Estimated by a model fitted to DFT

| crystal | theory | remark | work of separation per unit area [J/m^2] |
|---|---|---|---|
| I41/amd Mo2N(001) on Fm-3m GeTe(100) | estimated r2SCAN+rVV10 | this method failed a lab check: work of separation | 1.86 |
| P63/mmc Pt2B(0001) on Cmcm LaRh(111) | estimated r2SCAN+rVV10 | - | 3.17 |
| P4/mmm MnPt(110) on P21/c Bi2O3(010) | estimated r2SCAN+rVV10 | this method failed a lab check: work of separation | 1.26 |
| hexagonal Ho (10-10) on a cubic ScAl<sub>3</sub> (100) substrate | estimated r2SCAN+rVV10 | - | 2.67 |
| Pm-3m ScPt3(100) on P213 CoSi(100) | estimated r2SCAN+rVV10 | - | 3.78 |
| hexagonal AlB<sub>2</sub> (10-11) on a hexagonal C (0001) substrate | estimated r2SCAN+rVV10 | - | 0.38 |
| rhombohedral KLuS<sub>2</sub> (10-14) on an orthorhombic BaSiO<sub>3</sub> (001) substrate | estimated r2SCAN+rVV10 | - | 0.67 |
| β-WP<sub>2</sub> (010) on a wurtz-stannite Cu<sub>2</sub>MgSiS<sub>4</sub> (010) substrate | estimated r2SCAN+rVV10 | this method failed a lab check: work of separation | 0.41 |